These calculated values have been blurred a little, so none is exact

## polar orthorhombic HfO2 (Pca21), Ti occupying one Hf site as a nearest neighbour of the O interstitial
approximate HSE06 results
fixed-charge binding energy for Ti_Hf(-1) + O_i(-2) → Ti_Hf–O_i(-3): -0.13 eV